Estimates for ideal, clean interfaces

SnSe(010) [Cmcm]/SrMg2N2(0001) [P-3m1] junction / ML-predicted r2SCAN+rVV10 / work of separation W_sep 0.64 J/m2
TiAl3(101) [I4/mmm]/AgGaTe2(110) [I-42d] junction / ML-predicted r2SCAN+rVV10 (remark: this method failed a lab check: work of separation) / work of separation W_sep 1.87 J/m2
LaSe(100) [Fm-3m]/MoTe2(0001) [P63/mmc] junction / ML-predicted r2SCAN+rVV10 (remark: this method failed a lab check: work of separation) / work of separation W_sep 0.77 J/m2
Pm-3m Ca3BiN(100) on R-3c AlF3(01-12) / ML-predicted r2SCAN+rVV10 / work of separation W_sep 1.51 J/m2